Estimated by a model fitted to DFT

a Sc(0001) coating on Sn-terminated SrSnO3(010) was studied in surrogate r2SCAN+rVV10 (remark: this method failed a lab check: a work of adhesion's change between two substrates), where its work of separation equals 5.7 J m⁻².
hexagonal Pt2Ge(11-21) on hexagonal Cr2AlC(0001) was studied in surrogate r2SCAN+rVV10, where its work of separation equals 4.4 J m⁻².